According to ML-hybrid DFT (HSE06), the tellurium vacancy in ZnSn2TeSe2 [P6_422] (remark: further charges may be stable) has a transition level above valence band (+1/0) of 0.4 eV.

According to ML-hybrid DFT (HSE06), lanthanum in an interstitial position in Pd3P2S8 [P-3m1] (remark: further charges may be stable) has a transition level above valence band (+1/0) of 2.2 eV.

At the ML-hybrid DFT (HSE06) level, Ga on Zn's site in CaZnSi2O6 [C2/c] (remark: further charges may be stable) shows a transition level above valence band (+1/0) of 5.4 eV.

According to ML-r2SCAN with HSE06 band edges, lithium in an interstitial position in alarsite (AlAsO4) (remark: further charges may be stable) has a transition level above valence band (+1/0) of 4.9 eV.